These calculated values have been blurred a little, so none is exact

Zr substituting for Al beside Si on the Al site in sapphire (Al2O3) was studied in approximate HSE06 (remark: some electrons of Si_Al–Zr_Al(-3) may be the host's own), where its ε(-2/-3) above the valence band maximum equals 7.98 eV.
The first-neighbour pair formed by As on the Ge sublattice and N occupying one O site in rutile GeO2 (P42/mnm) was studied in approximate HSE06 (remark: As_Ge–N_O(+6) may not be converged; As_Ge–N_O(+4) has rearranged away from the named sites; As_Ge–N_O(+4) may not be converged; the host may rearrange around As_Ge–N_O(+6)), where its ε(+6/+4) − E_V equals -0.17 eV.
O substituting for N as a nearest neighbour of Mn on the Ga sublattice in wurtzite GaN was studied in approximate HSE06, where its E(+2/+1) − E_VBM equals -0.16 eV.
Within approximate HSE06, Hf on the In site beside C substituting for O in bixbyite In2O3 (remark: the host may rearrange around C_O–Hf_In(+5); C_O–Hf_In(+5) may not be converged; C_O–Hf_In(+2) has rearranged away from the named sites) is found to have a E(+5/+2) − E_VBM of 2.45 eV.
Al on C's site next to Al on C's site in cubic diamond (C) was studied in approximate HSE06, where its E(-1/-2) − E_VBM equals 4.4 eV.
The Cu_Ga-Si_Ga complex in zinc-blende GaAs was studied in approximate HSE06, where its position of the 0/-1 level above the VBM equals 0.19 eV.
The B_Si-P_C pair in 4H-SiC (P63mc) was studied in approximate HSE06 (remark: B_Si–P_C(+1) can rearrange into a lower defect; B_Si–P_C(0) can rearrange into a lower defect; at or just beyond a band edge in HSE06), where its transition level above valence band (+1/0) equals 0.07 eV.
Sr on Hf's site next to Ta on Hf's site in m-HfO2 was studied in approximate HSE06 (remark: the host may rearrange around Sr_Hf–Ta_Hf(+1)), where its location of ε(+1/0) above the valence band edge equals 0.63 eV.
Within approximate HSE06, the nearest-neighbour configuration of Be substituting for Ga and one N atom in place of a host O atom in β-Ga2O3 (remark: Be_Ga–N_O(+1) is lower with its parts further apart) is found to have a E(+1/-1) − E_VBM of 2.24 eV.
Within approximate HSE06, the nearest-neighbour pair of substitutional S on the N site and Si occupying one Al site in wurtzite AlN (remark: at or just beyond a band edge in HSE06) is found to have a transition level above valence band (0/-2) of 5.31 eV.
Within approximate HSE06, the nearest-neighbour pair of the Sn_Si substitutional defect and the Al_Si substitutional defect in α-quartz SiO2 is found to have a 0/-1 level relative to the VBM of 1.55 eV.
The V_La-V_O pair in rhombohedral LaAlO3 was studied in approximate HSE06, where its energy of the +1/0 transition above the valence band top equals 1.47 eV.
Within approximate HSE06, the La_Hf-La_Hf complex in HfZrO4 (Pc) (an ordered alloy) (remark: the host may rearrange around La_Hf–La_Hf(+2); the host may rearrange around La_Hf–La_Hf(0); La_Hf–La_Hf can rearrange into a lower defect) is found to have a transition level for +2/0 relative to the VBM of 0.84 eV.
Within approximate HSE06, the nearest-neighbour pair of one Li atom in place of a host Mg atom and the Na-on-Mg substitution in MgO (Fm-3m) is found to have a 0/-1 charge-state transition energy above the VBM of 0.91 eV.
N substituting for O adjacent to F occupying one O site in monoclinic ZrO2 was studied in approximate HSE06 (remark: F_O–N_O(+6) may not be converged; F_O–N_O(+5) may not be converged), where its (+6/+5) level measured from the valence band maximum equals 0.31 eV.
A single Al atom replacing Ti in the first coordination shell of Nb on the Ti sublattice in rutile TiO2 (P42/mnm) was studied in approximate HSE06 (remark: sensitive to the host's soft mode), where its position of the 0/-1 level above the VBM equals 3.43 eV.